Estimated by a model fitted to DFT

We ran surrogate r2SCAN+rVV10 on P4/mmm TaRu(110) on P4/mmm CuAu(001) and found that its work of separation W_sep is 3.97 J/m².
When a WSi2(110) (I4/mmm)/La3TaO7(110) (Cmcm) stack is calculated with surrogate r2SCAN+rVV10 (remark: this method failed a lab check: work of separation), the work of separation W_sep is 1.44 J/m².
We ran surrogate r2SCAN+rVV10 on a CoSn2(110) (I4/mcm)/Ti8C5(0001) (R-3m) stack and found that its work of separation W_sep is 3.49 J/m².
When a NdCd(110) (Pm-3m)/Y2C(0001) (R-3m) stack is calculated with surrogate r2SCAN+rVV10, the work of separation W_sep is 1.91 J/m².
We ran surrogate r2SCAN+rVV10 on a Be(0001) (P6_3/mmc)/Pr2O3(110) (Ia-3) stack (remark: this method failed a lab check: work of separation) and found that its work of separation W_sep is 1.34 J/m².
We ran surrogate r2SCAN+rVV10 on a Pt2Si3(0001) (P6_3/mmc)/Pd(111) (Fm-3m) stack and found that its work of separation W_sep is 4.32 J/m².
We ran surrogate r2SCAN+rVV10 on a Ti3InN(111) (Pm-3m)/GeSe(100) (Pnma) stack (remark: this method failed a lab check: work of separation) and found that its work of separation W_sep is 1.92 J/m².
We ran surrogate r2SCAN+rVV10 on AgMg(110) deposited on LaScO3(001) (remark: this method failed a lab check: a work of adhesion's change between two substrates) and found that its work of separation W_sep is 1.33 J/m².